Machine-learning estimates, not calculations

* Nb2Se(100) (C2/m)/ZnS(110) (F-43m): ML-r2SCAN+rVV10 (remark: this method failed a lab check: work of separation) separation work 0.97 J m-2
* Fm-3m Au(111) on F-43m BN(111)A: ML-r2SCAN+rVV10 (remark: this method failed a lab check: work of separation) separation work 1.77 J m-2
* CoAl(111) (Pm-3m)/Bi4O7(010) (P-1): ML-r2SCAN+rVV10 (remark: this method failed a lab check: work of separation) separation work 2.45 J m-2
* VN(100) (Fm-3m)/LiNbO2(0001) (P63/mmc): ML-r2SCAN+rVV10 (remark: this method failed a lab check: work of separation) separation work 0.98 J m-2
* Ba(110) coating on rhombohedral MoB2-type MoB2(10−14): ML-r2SCAN+rVV10 (remark: this method has passed no lab check, and failed one on pairs that react) ideal work of separation (W_sep) 2.11 J m-2
* Ru(0001) on YF3(010) (β-YF3 structure): ML-r2SCAN+rVV10 (remark: this method failed a lab check: a work of adhesion's change between two substrates) ideal work of separation (W_sep) 0.43 J m-2
* Fm-3m LaSe(100) on Pna21 ZnCl2(010): ML-r2SCAN+rVV10 (remark: this method failed a lab check: work of separation) separation work 1.21 J m-2
* Cu3Al(001) (Pmmn)/AlB2(10-11) (P6/mmm): ML-r2SCAN+rVV10 separation work 2.6 J m-2
* Ta2Si(112) (I4/mcm)/Pd(111) (Fm-3m): ML-r2SCAN+rVV10 separation work 4.74 J m-2
* P-6m2 TaN(10-11) on Pnma GdScO3(100): ML-r2SCAN+rVV10 (remark: this method failed a lab check: work of separation) separation work 2.67 J m-2
* Pt(111) (Fm-3m)/BaCu2O2(100) (I41/amd): ML-r2SCAN+rVV10 (remark: this method failed a lab check: work of separation) separation work 1.74 J m-2
* Ni3P(101) (I-4)/Bi4Se3(0001) (R-3m): ML-r2SCAN+rVV10 separation work 1.21 J m-2
* P-6m2 WC(10-10) on Fm-3m Fe3Al(110): ML-r2SCAN+rVV10 separation work 5.09 J m-2
* TaSe3(001) (P21/m)/InSe(0001) (P63/mmc): ML-r2SCAN+rVV10 (remark: this method failed a lab check: work of separation) separation work 0.25 J m-2
* P63/mmc GaSe(0001) on P-62m CaAgAs(10-10): ML-r2SCAN+rVV10 separation work 0.43 J m-2
* MgAg(100) (Pm-3m)/HfMo2(100) (Fd-3m): ML-r2SCAN+rVV10 separation work 3.1 J m-2
* Ni3Se2(01-12) (R32)/CaSnF6(01-12) (R-3): ML-r2SCAN+rVV10 (remark: this method failed a lab check: work of separation) separation work 0.42 J m-2
* HfO2(111) (Fm-3m)/InSe(0001) (R3m): ML-r2SCAN+rVV10 separation work 0.25 J m-2
* P63/mmc Be(10-11) on Fd-3m YIr2(111): ML-r2SCAN+rVV10 separation work 3.6 J m-2
* Fe(110) coating on ruthenium diboride-type RuB2(110): ML-r2SCAN+rVV10 (remark: this method has passed no lab check, and failed one on pairs that react) ideal work of separation (W_sep) 4.64 J m-2
* TaB2(10-12) (P6/mmm)/Ti2GaN(10-11) (P63/mmc): ML-r2SCAN+rVV10 separation work 3.09 J m-2
* K(110) coating on zircon-type ZrSiO4(100): ML-r2SCAN+rVV10 (remark: this method failed a lab check: a work of adhesion's change between two substrates) ideal work of separation (W_sep) 0.68 J m-2
* Pm-3m NbRh3(110) on P63mc AlN(11-20): ML-r2SCAN+rVV10 (remark: this method failed a lab check: work of separation) separation work 2.67 J m-2
* InAs(100) (F-43m)/Sr3Ti2O7(001) (I4/mmm): ML-r2SCAN+rVV10 separation work 0.64 J m-2
* SrH2(001) (Pnma)/Sb2Te3(0001) (R-3m): ML-r2SCAN+rVV10 separation work 0.36 J m-2
* RuAl(110) (Pm-3m)/RbHoO2(0001) (R-3m): ML-r2SCAN+rVV10 (remark: this method failed a lab check: work of separation) separation work 0.42 J m-2
* Co(10-10) (P63/mmc)/CaZn2As2(0001) (P-3m1): ML-r2SCAN+rVV10 (remark: this method failed a lab check: work of separation) separation work 1.99 J m-2
* Immm Na2PtO2(010) on Pm-3m Na3OCl(100): ML-r2SCAN+rVV10 separation work 0.96 J m-2
* TaB(001) (Cmcm)/CaAgAs(10-10) (P-62m): ML-r2SCAN+rVV10 (remark: this method failed a lab check: work of separation) separation work 2.35 J m-2
* Ni(001) coating on rock salt-type SrO(110): ML-r2SCAN+rVV10 (remark: this method failed a lab check: a work of adhesion's change between two substrates) ideal work of separation (W_sep) 1.75 J m-2
* Co2MnSi(110) (Fm-3m)/LaOF(101) (P4/nmm): ML-r2SCAN+rVV10 (remark: this method failed a lab check: work of separation) separation work 0.88 J m-2
* TiRu(110) (Pm-3m)/Pd(100) (Fm-3m): ML-r2SCAN+rVV10 separation work 4.95 J m-2